Estimates, from a fitted model

Columns: ML-estimated lattice constant c [angstroms]; ML-estimated formation enthalpy [eV/atom]; ML-estimated Debye temperature [K]; ML-estimated compression modulus [gigapascals]
LiCu2N2 (I4/mmm) 8.40 0.07 391 91
NaLaO2 (R-3m) 14.95 -2.96 379 77
Tl3Na8MgMo6N2O36 (R-3) 12.96 -1.66 280 39.0
LiW0.95Mo0.05F6 (R-3) 14.81 -2.83 251 16.4
ZrMoFe0.8Ge0.2 (P6_3/mmc) 6.94 -0.30 352 172
NiSb8Mo (P-31c) 9.82 -0.07 252 81
Y2N0.99O0.01 (R-3m) 20.67 -1.32 366 95
KBCl4 (P3_121) 8.90 -1.58 177 9.7
Ho2Si3Ru (P-62c) 5.57 -0.84 362 115
Ca0.95Sr0.05Cd2Sb2 (P-3m1) 7.64 -0.52 207 44.1
CoIO10Zr4 (P6_222) 12.19 -3.01 431 143
Rb0.2Na0.8LaS2 (R-3m) 23.88 -2.10 267 41.1
Sb1.5In0.5Te1.857S1.142 (R-3m) 31.24 -0.25 177 39.8
CuAl0.39Cr0.61O2 (R-3m) 18.96 -1.98 511 168
H2Pd (R-3m) 5.28 -0.02 317 120
NaTeSIn (R-3m) 20.43 -0.85 195 32.4